Surrogate-model predictions (not calculations):

[ML-r2SCAN+rVV10] glassy AlSrHfZrON (14.9 at.% Al, 13.6 at.% Sr, 12.7 at.% Hf, 4.1 at.% Zr, 25.8 at.% O and 29.1 at.% N) (remark: a learned potential made the glass): Young's modulus of elasticity = 108 GPa
[ML-r2SCAN+rVV10] glassy Ge-Te-Se (42 at.% Te and 15 at.% Se, balance Ge) (remark: a learned potential made the glass): Young's modulus of elasticity = 25 GPa
[ML-r2SCAN+rVV10] glassy Ge-S-In (35 at.% S and 14 at.% In, balance Ge) (remark: a learned potential made the glass): Young's modulus of elasticity = 56 GPa
[ML-r2SCAN+rVV10] glassy B-H-N-Bi (19 at.% H, 9 at.% N and 8 at.% Bi, balance B, 2.358 g/cc) (remark: a learned potential made the glass): Young's modulus of elasticity = 229 GPa